Rough figures, taken from calculations and perturbed at random.

We consider vacancy-mediated Mo diffusion on the Au sublattice in fcc gold, for which the approximate r²SCAN maximum saddle-point energy of jumps in which the solute moves is 1.7 eV.
With approximate r²SCAN, the E$_{seg}$ (relative to bulk In$_{0.5}$Ga$_{0.5}$As) for Mg in place of Al, Ga or In at the interface of In0.5Al0.5As on In0.5Ga0.5As(001) (1.44×10¹⁴ per cm²) is 0.1 eV.
For the metastable trap level E$_{t}$ − E$_{v}$ (4+/5+) of a pair made of N at the O position and Zr at the La position in A-lanthanum oxide (remark: the host may rearrange around N_O–Zr_La(+5); N_O–Zr_La(+5) may not be converged), approximate PBE0 yields 1.9 eV.
The entry for Nb3Hf on amorphous HfO2 (remark: a learned potential made the glass) records the approximate r²SCAN work of separation W$_{sep}$ without relaxation as about 3.71 J m⁻².
This section concerns Sn_Ge or Sn_Si at the Ge/Si$_{0.25}$Ge$_{0.75}$(001) heterointerface (1.59 × 10¹⁴ atoms per square centimeter) (remark: the alloy is an ordered stand-in), whose partitioning energy (bulk Ge minus bulk Si$_{0.25}$Ge$_{0.75}$) in approximate HSE is about 0.09 eV.
The value we adopt for the approximate r2SCAN with HSE06 band edges hole injection barrier of Sr on BeTe(001) (remark: this method failed a lab check: a barrier's change between two contacts on one III–V crystal; this method failed a lab check: a barrier's change between two nitrides or other such compounds on Si or Ge) is 1.34 eV.
For the Na interstitial at the interface between Ge and the Si(110) substrate (1.59 × 10¹⁴ atoms per square centimeter), the interfacial interstitial energy relative to the main interface site at the approximate HSE level of theory is about 0.00 eV.
The short answer is that the approximate r2SCAN+rVV10 with HSE06 band edges conduction band offset (HfNI relative to Mo$_{0.5}$W$_{0.5}$Se$_{2}$) for HfNI on Mo0.5W0.5Se2 is 0.26 eV.
Q: What is the approximate HSE trap depth E$_{c}$ − E$_{t}$ (3−/2−) for a pair made of W at the Hf position and an O monovacancy in monoclinic hafnium oxide (P2$_{1}$/c, #14) (remark: some electrons of W_Hf–v_O(-3) may be the host's own)? A: 0.97 eV.
The work of separation that approximate r2SCAN+rVV10 assigns to tetragonal CuMnAs (001) on a cubic Nb$_{3}$Te (100) substrate is 3.38 J m⁻².
System: the interface of CaSnO$_{3}$ with K$_{0.5}$Ag$_{0.5}$Ta$_{0.25}$Nb$_{0.75}$O$_{3}$, pseudomorphic on K$_{0.5}$Ag$_{0.5}$Ta$_{0.25}$Nb$_{0.75}$O$_{3}$(001) (remark: this method failed a lab check: barrier for electrons); functional: approximate dielectric-dependent hybrid + spin-orbit coupling; conduction band offset (K$_{0.5}$Ag$_{0.5}$Ta$_{0.25}$Nb$_{0.75}$O$_{3}$ relative to CaSnO$_{3}$): -1.3 eV.
The work of separation for a Pb (111)/NbC (001) (rock salt type) stack, according to approximate r2SCAN+rVV10, is about 1.47 J m⁻².
The grain boundary segregation energy per defect that approximate r²SCAN assigns to the Σ5(310) grain boundary of Cu doped interstitially with S at site 1 is about -0.7 eV.
Based on approximate HSE, the complex binding energy for neutral pair from neutral constituents (energy released on pairing) for a pair made of Zn at the Ga position and H at an interstitial site in gallium antimonide-I is estimated at 1.43 eV.
Turning to copper containing dissolved tin at 650 kelvin, the approximate r²SCAN grain-boundary segregation free energy ΔG$_{seg}$ amounts to about -0.52 eV.
